Machine-learning estimates, not calculations

Sc5Si3(0001) (P63/mcm) with a Nb(110) (Im-3m) overlayer was studied in surrogate r²SCAN+rVV10, where its work of separation equals 3.43 J m-2.

AlAs(111)B (F-43m) with a CaAgP(10-10) (P-62m) overlayer was studied in surrogate r²SCAN+rVV10, where its work of separation equals 2 J m-2.

Within surrogate r²SCAN+rVV10, P4/mmm TlAlF4(001) on Pmc21 ScAlN2(010) [wurtzite (10-10)] is found to have a work of separation of 0.64 J m-2.

Within surrogate r²SCAN+rVV10, Sn(110) (I41/amd) with an Y3Ge5(011) (Fdd2) overlayer is found to have a work of separation of 1.29 J m-2.

Within surrogate r²SCAN+rVV10, Pm-3m LaMg(111) on Fm-3m Pt(111) is found to have a work of separation of 4.18 J m-2.

Cmcm AgCuS(010) on P21/c As2S3(010) was studied in surrogate r²SCAN+rVV10, where its work of separation equals 0.26 J m-2.

I4/mcm CuAl2(101) on Pmmn Cu3Al(100) was studied in surrogate r²SCAN+rVV10, where its work of separation equals 2.84 J m-2.

Within surrogate r²SCAN+rVV10, Zr3Te(100) (I-4) with a ScPd3(100) (Pm-3m) overlayer is found to have a work of separation of 3.26 J m-2.

I4/mmm Sr2ZnN2(001) on Fm-3m SrCl2(110) was studied in surrogate r²SCAN+rVV10, where its work of separation equals 0.5 J m-2.

Within surrogate r²SCAN+rVV10, P4/mbm V3B2(110) on Pm-3m ZrRh3(100) is found to have a work of separation of 5.64 J m-2.

Within surrogate r²SCAN+rVV10, PbTe(111) (Fm-3m) with a Mo(100) (Im-3m) overlayer (remark: this method failed a lab check: work of separation) is found to have a work of separation of 2.45 J m-2.

Within surrogate r²SCAN+rVV10, GaAs(110) (F-43m) with a Zr3O(0001) (R-3c) overlayer (remark: this method failed a lab check: work of separation) is found to have a work of separation of 2.82 J m-2.

TiAl3(101) (I4/mmm) with a Co2B(110) (I4/mcm) overlayer was studied in surrogate r²SCAN+rVV10, where its work of separation equals 4.75 J m-2.

Within surrogate r²SCAN+rVV10, Th2N2Te(101) (I4/mmm) with a ZrC(100) (Fm-3m) overlayer (remark: this method failed a lab check: work of separation) is found to have a work of separation of 1.02 J m-2.

Within surrogate r²SCAN+rVV10, B-terminated TaB2(0001) covered by Cd(0001) (remark: this method has passed no lab check, and failed one on pairs that react) is found to have a work of separation of 1.49 J m-2.

P-3m1 TiS2(0001) on R-3m RbErO2(0001) was studied in surrogate r²SCAN+rVV10, where its work of separation equals 0.47 J m-2.

ScSi(010) (Cmcm) with a LaTe(100) (Fm-3m) overlayer was studied in surrogate r²SCAN+rVV10, where its work of separation equals 0.93 J m-2.

Within surrogate r²SCAN+rVV10, CaO(001) covered by Ca(001) (remark: this method failed a lab check: a work of adhesion's change between two substrates) is found to have a work of separation of 0.53 J m-2.

TmIn3(111) (Pm-3m) with a Nb2AlC(0001) (P63/mmc) overlayer was studied in surrogate r²SCAN+rVV10, where its work of separation equals 3.24 J m-2.

anatase-type TiO2(001) covered by Cd(0001) was studied in surrogate r²SCAN+rVV10 (remark: this method failed a lab check: a work of adhesion's change between two substrates), where its work of separation equals 0.53 J m-2.

I41/amd CaCrO4(101) on Cmc21 Ag2GeS3(100) was studied in surrogate r²SCAN+rVV10, where its work of separation equals 0.33 J m-2.

Within surrogate r²SCAN+rVV10, Si(111) (Fd-3m) with a BaB2Se6(001) (Cmce) overlayer is found to have a work of separation of 1.21 J m-2.

Within surrogate r²SCAN+rVV10, C54-type TiSi2(001) covered by Co(0001) (remark: this method has passed no lab check, and failed one on pairs that react) is found to have a work of separation of 4.36 J m-2.

RuO2(110) (P42/mnm) with a Cu3Sn(001) (Pmmn) overlayer was studied in surrogate r²SCAN+rVV10, where its work of separation equals 1.49 J m-2.

Within surrogate r²SCAN+rVV10, WSe2(0001) (P63/mmc) with a NbRu(110) (P4/mmm) overlayer (remark: this method failed a lab check: work of separation) is found to have a work of separation of 1.17 J m-2.

BaAg2(121) (Imma) with a VTc(110) (Pm-3m) overlayer was studied in surrogate r²SCAN+rVV10, where its work of separation equals 2.15 J m-2.

Within surrogate r²SCAN+rVV10, P6/mmm HfB2(10-11) on Pm-3m TmIn3(110) is found to have a work of separation of 2.46 J m-2.

ZrN(100) (Fm-3m) with a V3Si(110) (Pm-3n) overlayer was studied in surrogate r²SCAN+rVV10, where its work of separation equals 3.38 J m-2.

Within surrogate r²SCAN+rVV10, CaZnF4(001) (I41/a) with a FeNi(001) (P4/mmm) overlayer (remark: this method failed a lab check: work of separation) is found to have a work of separation of 1.1 J m-2.

Within surrogate r²SCAN+rVV10, Li(110) on YAlO3(001) (orthorhombic perovskite structure) (remark: this method failed a lab check: a work of adhesion's change between two substrates) is found to have a work of separation of 1.35 J m-2.

Within surrogate r²SCAN+rVV10, HfS2(0001) (P-3m1) with a W(100) (Im-3m) overlayer (remark: this method failed a lab check: work of separation) is found to have a work of separation of 2.09 J m-2.

SnO2(110) (P42/mnm) with a MoC(10-10) (P-6m2) overlayer was studied in surrogate r²SCAN+rVV10 (remark: this method failed a lab check: work of separation), where its work of separation equals 1.59 J m-2.